Machine-learning estimates for real and hypothetical materials:

KNa₂BiBr₆ (R3, #146), neutral Bi vacancy defect (Vac_Bi), Bi-rich conditions / ML-r2SCAN+rVV10 / formation energy: 5.13 eV
K₂Mg₃₂Ni₃Te₂S₃₄ (I-43m, #217) / ML-HSE06 with spin-orbit coupling where it matters, averaged at 300 K, over all directions / HSE06 mean hole effective mass mh*: 5.5 m0
AlBiB₂O₆ (P-1, #2) / ML-r2SCAN, quasi-harmonic to first order / r²SCAN orientation-averaged coefficient of linear thermal expansion at 300 K: 6.1 ppm/°C
Rb2Ca3Bi2O9 (R32) / ML-r2SCANh / predicted bandgap: 2.91 eV
BaTb2O4 (Pnma), Ba on Tb's site / ML-DD-RSH-CAM (remark: further charges may be stable; 4f levels left out) / (+/0) charge transition level above the VBM: 1.03 eV
Fe7Sn (P4/mmm), (111) surface / ML-r2SCAN meta-GGA / surface energy σ: 1.96 J/m²
Te-Zr-Se glass (32 at.% Zr and 15 at.% Se, balance Te) / ML-r2SCAN meta-GGA (remark: a learned potential made the glass) / static dielectric constant: 21.8
interface of InₓAl₁₋ₓP (x = 0.375) with InₓAl₁₋ₓAs (x = 0.25), pseudomorphic on GaAs(110) / ML-HSE06 with spin–orbit coupling (remark: this method failed a lab check) / valence band offset of In₀.₃₇₅Al₀.₆₂₅P with respect to In₀.₂₅Al₀.₇₅As: -0.53 eV
Fe2CoMo2 (R-3m), (11-20) surface / ML-DFT (PBEsol) / electron work function: 4.81 eV
Hg8Cd3WTe12 (P1), (010) surface / ML-r2SCAN+rVV10 / surface energy σ: 0.27 J/m²
R-3m CuGaO2(01-12) on Pbcn MgTe2O5(001) / ML-r2SCAN+rVV10 (remark: this method failed a lab check) / ideal work of separation: 0.54 J/m²
BeLa on amorphous Al2O3 with 2 O/nm² between them / ML-r2SCAN meta-GGA (remark: a learned potential made the glass) / ideal work of separation with unrelaxed surfaces: 3.00 J/m²
Ti4AgBi3Te11 (I-43m) / ML-r2SCAN+rVV10 / predicted bandgap: 0.38 eV
a-ZrO₂ with a MoNi overlayer, with 2 interfacial O atoms per nm² / ML-r2SCAN meta-GGA (remark: a learned potential made the glass; this method failed a lab check) / gate electrode EWF: 4.32 eV
Ag₃CuI₄ (I-42m, #121) / ML-r2SCAN+rVV10 / formation energy: -0.23 eV per atom
PtS(101)/ZnTe(110) junction / ML-r2SCAN+rVV10 with HSE06 band edges / valence band offset of PtS with respect to ZnTe: -0.12 eV
CsK₂Pd₄Ni₂ (Fmm2, #42) / ML-DFT (PBEsol) / predicted bandgap: 0.00 eV
Sr₆Si₂ON (Fm-3m, #225) / ML-r2SCAN+rVV10 / formation energy: -1.08 eV per atom
LuNbO₄(010)/PbBr₂(001) interface / ML-r2SCAN+rVV10 (remark: this method failed a lab check) / ideal work of separation: 0.44 J/m²
Na₅AsS₄I₂ (Amm2, #38) / ML-HSE06 hybrid DFT / predicted bandgap: 2.88 eV
Cu(100)/monolayer WSe₂ junction / ML-r2SCAN+rVV10 with HSE06 band edges (remark: this method failed a lab check) / n-type barrier height: 0.71 eV
In0.5Al0.5P/Zn0.75Mg0.25Se on Ge(110) / ML-HSE06 with spin–orbit coupling (remark: this method failed a lab check) / valence band offset of In₀.₅Al₀.₅P with respect to Zn₀.₇₅Mg₀.₂₅Se: 0.43 eV
As(0001)/monolayer ZrS₂ junction / ML-r2SCAN+rVV10 with HSE06 band edges (remark: this method failed a lab check) / n-type barrier height: 0.26 eV
Cd4SeS3 (Pmn21), In on Cd's site / ML-HSE06 hybrid DFT (remark: further charges may be stable) / (+/0) charge transition level above the VBM: 2.01 eV
ITZO glass (In:Zn:Sn = 53:34:13) / ML-r2SCAN+rVV10 (remark: a learned potential made the glass) / mass density: 6.53 g/cm³
CuAuGeSe3 (Pca21), (010) surface / ML-r2SCAN+rVV10 / surface energy σ: 0.28 J/m²
IrSbS (Pbca, #61), C-for-S substitution (C_S), in the growth environment that most promotes this defect / ML-r2SCAN with HSE06 band edges (remark: further charges may be stable) / E_form (EF at midgap): 3.78 eV
interface between TiCu₂Al and O-terminated diamond(001) / ML-r2SCAN with HSE06 band edges (remark: this method failed a lab check) / n-type barrier height: 3.09 eV
Y₄GeAu₅ (I-43m, #217) / ML-r2SCAN meta-GGA / predicted bandgap: 0.00 eV
C₈H₁₄N₄O₄S₂Zn (C2/c, #15) / ML-HSE06 hybrid DFT / predicted bandgap: 4.98 eV
Pb2CdRuO6 (C2/m), neutral O vacancy, O-rich / ML-r2SCAN meta-GGA / formation energy: 1.70 eV
RbAgLaTaO6 (Pc) / ML-r2SCAN meta-GGA / electronic part of the relative permittivity at the r²SCAN level: 6.19